Approximate values from a learned model (not simulated directly):

[ML-r²SCAN] Co2Ta4N [Fd-3m] (remark: without LO-TO splitting): highest Γ-point phonon frequency = 594 1/cm
[ML-r²SCAN] Pr2BiO2 [I4/mmm] (remark: without LO-TO splitting): highest Γ-point phonon frequency = 467 1/cm
[ML-r²SCAN] Na4Li5Bi3O9 [C2/c] (remark: without LO-TO splitting): highest Γ-point phonon frequency = 682 1/cm
[ML-r²SCAN] Ca4OsO6 [R-3c] (remark: without LO-TO splitting): highest Γ-point phonon frequency = 650 1/cm
[ML-r²SCAN+U] Ba2MnNbO6 [I4/mmm] (remark: without LO-TO splitting): highest Γ-point phonon frequency = 769 1/cm
[ML-r²SCAN+U] Re6TaHo15O38 [Cmc21] (remark: without LO-TO splitting): highest Γ-point phonon frequency = 817 1/cm
[ML-r²SCAN] ordered Mg0.25Zn0.75CO3 [R-3] (remark: without LO-TO splitting): highest Γ-point phonon frequency = 1462 1/cm
[ML-r²SCAN] yttrium gallium garnet (Y3Ga5O12) (remark: without LO-TO splitting): highest Γ-point phonon frequency = 743 1/cm
[ML-r²SCAN+rVV10] SnCaTe2 [C2/c] (remark: without LO-TO splitting): highest Γ-point phonon frequency = 167 1/cm
[ML-r²SCAN+rVV10] ErTl2RbI6 [C2] (remark: without LO-TO splitting): highest Γ-point phonon frequency = 143 1/cm
[ML-r²SCAN] HfCrB [P-62m] (remark: without LO-TO splitting): highest Γ-point phonon frequency = 585 1/cm
[ML-r²SCAN] Sr4SiO6 [R-3c] (remark: without LO-TO splitting): highest Γ-point phonon frequency = 691 1/cm